Estimates, from a fitted model

Columns: ML-estimated coefficient of thermal expansion [ppm/K]; ML-estimated incompressibility [gigapascals]; ML-estimated formation enthalpy per atom [eV/atom]; ML-estimated melting temperature T_m [kelvins]; ML-estimated volume per atom [Å³]
Pr2Te5O13 is 14.2 58 -1.89 1219 15.4
FeRhNiCr is 13.2 177 -0.09 1546 12.5
Ni0.07Co0.93Cr2O4 is 7.5 204 -2.12 2308 10.3
Cd2TaCoO6 is 8.8 182 -1.96 1796 11.5
V5Ni2Ge is 9.7 198 -0.31 1725 13.1
CsNd(WO4)2 is 10.3 97 -2.69 1582 14.7
AgI0.04Br0.96 is 33.8 38.3 -0.50 699 25
TmAlCu2 (Fm-3m, #225) is 15.9 101 -0.42 1353 16.3
BaSi2As2O8 is 11.4 49.3 -2.55 1251 14.6
Co0.8Fe1.2N0.721C0.159 is 11.7 204 -0.12 1355 10.0
Ce3Be13Hg4 is 11.3 97 -0.19 1624 14.3
InN0.03Sb0.97 is 5.4 48.2 -0.12 786 34
Y3VAg4O11 is 9.3 120 -2.16 1523 13.5
Ca2AsHO5 is 10.2 72 -2.45 1485 12.8
ZnH4Cl2O2 is 26.2 18.9 -1.19 451 13.4
Gd4Hf3O12 is 8.1 162 -3.87 2689 13.4
Sr6YbCoB6O18 is 11.0 94 -3.06 1641 12.1
KBiGe2O6 (C2/c, #15) is 11.7 52 -1.79 1206 15.3
AuO2 (gold dioxide) is 10.9 77 0.06 899 12.8
TaFeSe is 11.3 95 -0.43 1669 15.9
HoClS (P4/nmm, #129) is 14.9 48.5 -2.47 1481 24
Mg4Ge (Ccce, #68) is 21.6 47.5 -0.17 880 21
CaIr1.87As1.9P0.1 is 9.7 122 -0.69 1624 18.8
ReSb2 is 8.6 119 0.04 1537 22